compound; space group; case; theory; remark; result
AuSn4(010) (Ccce) with a LaPt2(111) (Fd-3m) overlayer; -; -; ML-r2SCAN+rVV10; this method failed a lab check; work of separation 2.29 J/m²
Rh8Ta; I4/mmm; (110) surface; ML-RPBE; -; adsorption energy of H by RPBE -0.50 eV
crystalline Hf3Nb on top of a-Al2O3, with 2 O/nm² at the interface; -; -; ML-DFT (r2SCAN); a learned potential made the glass; unrelaxed work of separation 3.35 J/m²
tetragonal KNaNdTaO5(101) slab; P4/nmm; from the bulk band edges; ML-DFT (r2SCAN); 4f levels left out; ionization energy 4.41 eV
Mg2OsO4; P42/mbc; -; ML-hybrid DFT (HSE06); -; estimated band gap 1.70 eV
tetragonal tantalum carbide Ta5C4(210) slab; I4/m; -; ML-DFT (r2SCAN); -; work function 3.63 eV
tetragonal gadolinium americium vanadium oxide GdAmV2O8; I-4m2; at T = 300 K; ML-r2SCAN+U; -; isotopically pure lattice thermal conductivity 4.8 W/(m K)
monoclinic zinc tantalum oxide ZnTa4O11; C2/m; -; ML-DFT (r2SCAN); -; shear modulus 68 GPa
trigonal cesium zirconium tantalum nitride CsZr3Ta6N12; P-31m; -; ML-DFT (r2SCAN); -; formation energy -1.33 eV/atom
HfSi2(010) (Cmcm) with a TiAl3(001) (I4/mmm) overlayer; -; -; ML-r2SCAN+rVV10; this method failed a lab check; work of separation 4.09 J/m²
rhombohedral magnesium telluride(01-15) slab; R-3m; -; ML-r2SCAN+rVV10; -; ionization energy 5.39 eV
a-In2O3-GeO2-SnO2 (molar ratio 50.4:36.1:13.5); -; -; ML-r2SCAN+rVV10; a learned potential made the glass; Young's modulus 102 GPa
Pt3Sn(111) in contact with rock salt-type KBr(001); -; -; ML-r2SCAN+rVV10 with HSE06 band edges; -; electron barrier 3.01 eV
tetragonal iron cobalt silicide Fe3Co4Si(100) slab; P4/mmm; -; an ML model of the study of adsorption in HSE06 (starting from r2SCAN+rVV10's structures); -; adsorption energy of S by HSE06 -2.52 eV
triclinic As12H11NO7; P-1; -; ML-hybrid DFT (HSE06); -; estimated band gap 3.05 eV
Lu3Si5/ZnS(001) interface; -; -; ML-DFT (r2SCAN); -; interface energy -0.48 J/m²
cubic Ta-Al-Re-Au compound TaAl7Re7Au(110) slab; I4_132; -; ML-DFT (r2SCAN); -; work function 4.65 eV
rhombohedral Ga5Cu2Ni6SnPt(01-18) slab; R-3m; -; ML-RPBE; -; adsorption energy of H by RPBE -0.31 eV
Cu2WO4; C2/c; (010) surface; ML-r2SCAN+U; -; ionization energy 5.72 eV
Cs2ScTiO3N; R3; -; ML-DD-RSH-CAM with spin-orbit coupling; -; estimated band gap 5.50 eV
rhombohedral Ba-Ru-Pt-Ga compound Ba2RuPt6Ga; R-3m; -; ML-DFT (r2SCAN); -; plasma frequency 2.39 eV
TaNi2/SiGe(110) interface; -; -; ML-r2SCAN with HSE06 band edges; this method failed a lab check; electron barrier 0.65 eV
monolayer GeS/Cu(111) interface; -; -; ML-r2SCAN+rVV10; -; unrelaxed work of separation 1.14 J/m²
monoclinic gallium niobate; C2/m; interstitial H atom; ML-hybrid DFT (HSE06); further charges may be stable; transition level above valence band (0/-1) 4.72 eV